| formula | symmetry | case | method | remark | result |
|---|---|---|---|---|---|
| Hf5Pt | Cmmm, orthorhombic | - | ML-r²SCAN | - | bulk modulus 124 GPa |
| (010)-oriented LuHf3C4 surface | Cmmm, orthorhombic | - | ML-r2SCAN+rVV10 | - | γ_surf 2.03 J/m^2 |
| NiAl(110) on top of α-MoB-structured MoB(110) | - | - | ML-r2SCAN+rVV10 | this method failed a lab check | interfacial work of separation 3.38 J/m^2 |
| orthorhombic Zr3N4(100)/HfO2(100) [Pca2_1] | - | - | ML-r2SCAN+rVV10 | this method failed a lab check | interfacial work of separation 2.43 J/m^2 |
| MgO–Al2O3–Ta2O5–SiO2 glass (60.9 mol% MgO, 27.8 mol% Al2O3, 4.6 mol% Ta2O5, 6.6 mol% SiO2) | - | - | ML-r²SCAN | a learned potential made the glass | energy of formation -3.00 eV per atom |
| monoclinic Y2Si2O7(010) on orthorhombic RuAl2(001) | - | - | ML-r2SCAN+rVV10 with HSE06 band edges | - | valence band offset of Y2Si2O7 with respect to RuAl2 -4.53 eV |
| CaAl2S4 (calcium thioaluminate) | P2_1/c, monoclinic | - | ML-r²SCAN | - | Tr(κ_L)/3 of the isotopically pure material at room temperature (BTE, r2SCAN functional) 1.20 W/(m·K) |
| interface of β-Al0.25In0.25Ga1.5O3 with β-AlIn0.25Ga0.75O3, coherently strained to (001)-oriented β-Al0.5In0.25Ga1.25O3 | - | - | an ML model of a dielectric-dependent hybrid+SOC | this method failed a lab check | conduction band offset of β-AlIn0.25Ga0.75O3 with respect to β-Al0.25In0.25Ga1.5O3 0.51 eV |
| (100)-oriented Cr2SiS4 surface | Fddd, orthorhombic | from the bulk band edges | ML-r2SCAN+U | - | ionization potential (IP) 5.57 eV |
| V2Si4O13 | P1, triclinic | - | ML-r²SCAN | without LO-TO splitting | top zone-centre optical mode 1217 cm⁻¹ |
| amorphous Sb89Ta11 oxide | - | - | ML-r²SCAN | a learned potential made the glass | energy of formation -1.86 eV per atom |
| AlSiO3 | P-31m, trigonal | - | ML-HSE06 | - | electronic dielectric constant 2.91 |
| amorphous Sb27As20Te40Se13 | - | - | an ML model of a learned potential | - | mass density ρ_m 5.61 g/cm^3 |
| Ti2TaIr | P42/mmc | - | ML-r²SCAN | - | plasma energy ħω_p 3.68 eV |
| Sc2Al4Pt8RhW2 | P6/mmm, hexagonal | - | ML-r²SCAN | - | modulus of rigidity 99 GPa |
| film of tetragonal PdHg(101) on tetragonal AgYTe2(100) | - | - | ML-r2SCAN+rVV10 with HSE06 band edges | this method failed a lab check | n-type barrier height 0.85 eV |
| SrBiTaO6 | P-31c, trigonal | - | ML-r²SCAN | without LO-TO splitting | top zone-centre optical mode 676 cm⁻¹ |
| LuNi10Bi3O21 | R-3c | - | ML-r2SCAN+U | - | average linear thermal expansivity at room temperature 7.4 ppm/K |
| interface of Al0.125Ga0.875As0.25P0.75 with GaAs, coherently strained to (110)-oriented GaAs | - | - | ML-HSE06+SOC | this method failed a lab check | valence band offset of Al0.125Ga0.875As0.25P0.75 with respect to GaAs -0.31 eV |
| Al4Zn5In2Ir4 | I-4 | - | ML-r²SCAN | - | formation enthalpy -0.42 eV per atom |
| film of trigonal Ti3O(0001) on tetragonal BiOF(001) | - | - | ML-r2SCAN+rVV10 with HSE06 band edges | this method failed a lab check | n-type barrier height 1.03 eV |
| SiO2–Al2O3–TiO2–ZrO2 glass (60.6 mol% SiO2, 14.3 mol% Al2O3, 19.4 mol% TiO2, 5.7 mol% ZrO2) | - | - | ML-r2SCAN+rVV10 | a learned potential made the glass | formation energy E_f -3.08 eV per atom |
| AgNbO3/LaScO3 on YLuO3(001) | - | - | an ML model of a dielectric-dependent hybrid+SOC | this method failed a lab check | conduction band offset of LaScO3 with respect to AgNbO3 3.18 eV |
| BaCu/a-ZrO2, with 4.5 interfacial O atoms per nm² | - | - | ML-r²SCAN | a learned potential made the glass | unrelaxed work of separation 2.87 J/m^2 |
| tetragonal Bi2O2Se(101)/orthorhombic ZnCl2(010) | - | - | ML-r2SCAN+rVV10 | this method failed a lab check | interfacial work of separation 0.54 J/m^2 |
| (001)-oriented BaLi2S2 surface | Pnma, orthorhombic | - | an ML model of the study of adsorption in HSE06 (starting from r2SCAN's structures) | - | energy of hydrogen adsorption with the Heyd–Scuseria–Ernzerhof (HSE06) functional 1.07 eV |
| In0.3125Ga0.6875As0.3125Sb0.6875/In0.75Ga0.25As on InAs(001) | - | - | ML-HSE06+SOC | this method failed a lab check | valence band offset of In0.3125Ga0.6875As0.3125Sb0.6875 with respect to In0.75Ga0.25As 0.41 eV |
| film of cubic Ta(100) on cubic SrTiO3(100) | - | - | ML-r2SCAN+rVV10 with HSE06 band edges | this method failed a lab check | n-type barrier height 0.27 eV |
| Np2Rh2In | P4/mbm, tetragonal | - | ML-r²SCAN | - | Drude plasma frequency calculated with r2SCAN 2.21 eV |
| LiAlGeTe4 | I-4, tetragonal | F incorporated on the Te sublattice | ML-r2SCAN+rVV10 with HSE06 band edges | further charges may be stable | (0/-1) acceptor level above the valence band 0.65 eV |
| TiFe contact on GaP(110) | - | - | ML-r2SCAN with HSE06 band edges | this method failed a lab check | n-type barrier height 1.02 eV |
| FeAs2 | Pnnm | - | ML-HSE06 | - | electronic dielectric constant 17.5 |